Estimates for ideal, clean interfaces

MAX-phase Zr2InN (0001) deposited on orthorhombic Cu2GeTe3 (010) by surrogate r²SCAN+rVV10 → interface separation energy 2.6 J/m²
palmierite-type Sr3V2O8 (0001) deposited on TiSi2-type RuAl2 (101) by surrogate r²SCAN+rVV10 → interface separation energy 0.73 J/m²